## K2MgH4(001) [I4/mmm] with a Rb2PtC2(10-10) [P-3m1] overlayer
ML-r2SCAN+rVV10 results
remark: this method failed a lab check
work of separation per unit area: 0.22 J m⁻²

## rhombohedral NiPd6Cu7 in #148
ML-r2SCAN meta-GGA results
estimated bandgap energy: 0.00 eV

## Si0.625Ge0.3125Sn0.0625/Si heterostructure (substrate: Si0.25Ge0.75(001))
ML-HSE06+SOC results
remark: this method failed a lab check
band offset VBM(Si0.625Ge0.3125Sn0.0625) − VBM(Si): 0.20 eV

## trigonal Ti2Mo2C3As2 in #164
ML-r2SCAN meta-GGA results
shear elastic modulus: 91 GPa

## Co(0001)/Mo2C(111)
ML-r2SCAN+rVV10 results
remark: this method failed a lab check
interface separation energy: 3.70 J m⁻²

## Ca3La7Cr7Ti3O30 in P1
ML-r2SCAN+U results
compression modulus: 187 GPa

## monoclinic zirconium germanate in #13, As substitutional on Ge (AsGe)
ML-r2SCAN with HSE06 band edges results
remark: further charges may be stable
(+1/0) level relative to the valence band maximum: 4.07 eV

## ZrAs in contact with AlGaN2(10-10)
ML-r2SCAN meta-GGA results
areal energy density of the interface: 0.71 J m⁻²

## orthorhombic CaAg2Al in #62, Al_Ag–Ag_Al double antisite, charge: 0
ML-r2SCAN meta-GGA results
formation energy of a close antisite pair: 0.45 eV

## tetragonal Sc3Si6N11 in #100
ML-r2SCAN meta-GGA results
static εr: 12.7

## trigonal MgPd3In2 in #164
ML-vdW-DF3-opt2 results
estimated bandgap energy: 0.00 eV

## amorphous SiO2/HfO2 with a mixed-oxide dipole layer (75% Al, 25% Pr)
ML-r2SCAN meta-GGA results
remark: a learned potential made the glass; this method failed a lab check; the HfO2 is largely crystalline
ΔVt: -0.139 V

## Pd(001) on ThO2(111) (fluorite structure)
ML-r2SCAN+rVV10 with HSE06 band edges results
Schottky barrier height for electrons: 3.06 eV

## ZrC(100) [Fm-3m]/NaCl(100) [Fm-3m] stack
ML-r2SCAN+rVV10 with HSE06 band edges results
remark: this method failed a lab check
Schottky barrier height for electrons: 2.62 eV

## Ag(100) [Fm-3m]/KI(110) [Fm-3m] stack
ML-r2SCAN+rVV10 with HSE06 band edges results
remark: this method failed a lab check
Schottky barrier height for electrons: 1.87 eV

## NbNi3 in contact with ZnTe(110)
ML-r2SCAN meta-GGA results
areal energy density of the interface: 1.18 J m⁻²